Surrogate-model predictions

[ML-predicted HSE06] hexagonal lanthanum oxide, indium-zirconium pair (In_La–Zr_La): binding energy of the complex for In_La[−2] + Zr_La[+1] → (In_La-Zr_La)[−1] (positive means attraction) = 0.5 eV
[ML-estimated HSE06] alpha-quartz silica, iron-lithium pair (Fe_Si–Liᵢ): binding energy of the complex for Fe_Si[−1] + Liᵢ[−1] → (Fe_Si-Liᵢ)[−2] (positive means attraction) = 0.13 eV
[ML-HSE06] rutile GeO2 [P42/mnm], N on O's site next to interstitial Mn: binding energy of the complex for neutral defects (positive means attraction) = 2.2 eV
[ML-estimated HSE06] 4H-silicon carbide [No. 186], selenium-silicon pair (Se_Si–Si_C): binding energy of the complex for Se_Si[+2] + Si_C[0] → (Se_Si-Si_C)[+2] (positive means attraction) = 0.98 eV
[ML-predicted HSE06] silicon (Si), boron-beryllium pair (B_Si–Be_Si): binding energy of the complex for B_Si[−1] + Be_Si[−2] + 2 h⁺ → (B_Si-Be_Si)[−1] (positive means attraction) = -0.11 eV
[ML-estimated HSE06] HZO (HfZrO₄) [No. 7], boron-lithium pair (B_Hf–Liᵢ), modeled as an ordered alloy: binding energy of the complex for B_Hf[+1] + Liᵢ[+1] → (B_Hf-Liᵢ)[+2] (positive means attraction) = 1.05 eV
[surrogate HSE06] IGZO (InGaZnO₄) [No. 10], beryllium-lanthanum pair (Be_In–La_Ga), modeled as an ordered alloy: binding energy of the complex for neutral defects (positive means attraction) = 0.83 eV
[ML-predicted HSE06] monoclinic ZrO2 [P21/c], Zn on Zr's site next to interstitial H: binding energy of the complex for neutral defects (positive means attraction) = 4.68 eV
[ML-HSE06] beta-Ga2O3 [C2/m], B on Ga's site next to Fe on Ga's site: binding energy of the complex for E_F at midgap (positive means attraction) = 0.08 eV
[estimated HSE06] germanium (Ge), zinc-hydrogen pair (Zn_Ge–Hᵢ): binding energy of the complex for Zn_Ge[−2] + Hᵢ[+1] → (Zn_Ge-Hᵢ)[−1] (positive means attraction) = 1.1 eV
[ML-predicted HSE06] 2H-WS2 [P63/mmc], Ca on W's site next to Sn on W's site: binding energy of the complex for neutral defects (positive means attraction) = 0.79 eV
[estimated HSE06] alpha-alumina, yttrium-potassium pair (Y_Al–Kᵢ): binding energy of the complex for Y_Al[0] + Kᵢ[−1] → (Y_Al-Kᵢ)[−1] (positive means attraction) = 0.81 eV
[ML-estimated HSE06] bixbyite indium oxide, bromine-fluorine pair (Br_O–F_O): binding energy of the complex for Br_O[+1] + F_O[+1] → (Br_O-F_O)[+2] (positive means attraction) = -0.21 eV
[ML-HSE06] gallium arsenide (GaAs), silver-gallium pair (Ag_Ga–Ga_As): binding energy of the complex for E_F at the VBM (positive means attraction) = 1.29 eV
[ML-predicted HSE06] cubic boron nitride, chlorine-vacancy pair (Cl_N–Vac_B): binding energy of the complex for Cl_N[+2] + Vac_B[−3] → (Cl_N-Vac_B)[−1] (positive means attraction) = 5.76 eV
[estimated HSE06] wurtzite ZnO [P63mc], Al on Zn's site next to Re on Zn's site: binding energy of the complex for E_F at midgap (positive means attraction) = -0.92 eV
[ML-estimated HSE06] cubic Y2O3 [Ia-3], Ti on Y's site next to interstitial Cl: binding energy of the complex for neutral defects (positive means attraction) = 1.96 eV
[ML-predicted HSE06] baddeleyite-type hafnium oxide, cobalt-iron pair (Coᵢ–Feᵢ): binding energy of the complex for Coᵢ[+1] + Feᵢ[+1] → (Coᵢ-Feᵢ)[+2] (positive means attraction) = 0.05 eV
[surrogate HSE06] gallium nitride (GaN), scandium-tungsten pair (Sc_Ga–W_Ga): binding energy of the complex for Sc_Ga[0] + W_Ga[+2] → (Sc_Ga-W_Ga)[+2] (positive means attraction) = 0.15 eV
[estimated HSE06] β-Si3N4 [P63/m], Sn on Si's site next to Sn on Si's site: binding energy of the complex for Sn_Si[−2] + Sn_Si[−2] → (Sn_Si-Sn_Si)[−4] (positive means attraction) = -1.24 eV
[ML-HSE06] cubic Sc2O3 [Ia-3], Hf on Sc's site next to Mo on Sc's site: binding energy of the complex for neutral defects (positive means attraction) = 0.7 eV
[ML-predicted HSE06] 2H-molybdenum disulfide, silicon-tin pair (Si_Mo–Sn_Mo): binding energy of the complex for Si_Mo[0] + Sn_Mo[−1] → (Si_Mo-Sn_Mo)[−1] (positive means attraction) = 0.45 eV
[estimated HSE06] C [Fd-3m], P on C's site next to Re on C's site: binding energy of the complex for P_C[+1] + Re_C[+3] → (P_C-Re_C)[+4] (positive means attraction) = -3.34 eV
[ML-HSE06] 2H-tungsten diselenide, boron-scandium pair (B_W–Sc_W): binding energy of the complex for E_F at the VBM (positive means attraction) = 1.12 eV